Properties predicted by machine learning (not simulated directly)

trigonal Br$_{10}$Cl$_{2}$Lu$_{3}$Sb (P$\bar{3}$m1)
functional: ML-DD-RSH-CAM with spin-orbit coupling
predicted band-gap energy: 4.55 eV

WCo2 (I41/amd), (114) surface
functional: ML-r2SCAN
γ$_{surf}$: 2.86 J m-2